compound, symmetry, system, theory, remark, result
c-BN (001) with a BeCu overlayer, -, -, ML-r2SCAN with HSE06 band edges, this method failed a lab check, electron barrier 3.09 eV
NaInTeS, "Cc, monoclinic", "Te–In antisite pair, charge: 0", ML-r2SCAN+rVV10, -, energy to exchange two nearby atoms 2.92 eV